Machine-learning estimates, not calculations

| Formula | System | Theory | Remark | Result |
|---|---|---|---|---|
| α-Al2O3 | Fe replacing an Al atom next to Ge in place of one Al atom | estimated HSE06 | shallow levels aren't counted | transition level below conduction band (-2/-3) 0.43 eV |
| 4H-SiC | Ag_C substitutional defect with the Cl_C substitutional defect as its nearest neighbour | ML-predicted HSE06 | shallow levels aren't counted | +3/+2 thermodynamic level below the CBM 2.84 eV |